compound; functional; remark; work of separation W_sep [J/m^2]
MoTeSe bilayer; ML-r2SCAN+rVV10; this method failed a lab check; 0.342